# Learned estimates of DFT results for known or invented materials (not calculations)

crystal & theory & remark & result \\
\hline
P63mc CdS(11-20) on Pm-3m RbHgF3(110) & ML-r2SCAN+rVV10 with HSE06 band edges & - & valence offset (film less substrate) 0.6 eV \\
amorphous Al74La19Ti7 oxide & ML-r2SCAN with HSE06's shift & a learned potential made the glass; this method failed a lab check & estimated Tauc gap 4.7 eV \\